Estimated by a model fitted to DFT

## GaN (gallium nitride), Be-Na pair (Be_Ga–Na_Ga)
ML-predicted HSE06 results
remark: shallow levels aren't counted
transition level ε(0/-) measured down from the CBM: 2.25 eV

## 4H-CSi (space group P63mc), Cu-F pair (Cu_i–F_i)
ML-estimated HSE06 results
binding energy Eb ((Cu_i–F_i)^2+ formed from Cu_i^+ + F_i^+, positive if bound): 0.08 eV

## cubic CaF2, C-W pair (C_Ca–W_Ca)
ML-HSE06 results
remark: shallow levels aren't counted
transition level ε(4-/5-) measured from the VBM: 9.12 eV

## GaAs (gallium arsenide), Cl-Cl pair (Cl_As–Cl_As)
surrogate HSE06 results
binding energy Eb (Fermi level at the valence band maximum, positive if bound): -0.9 eV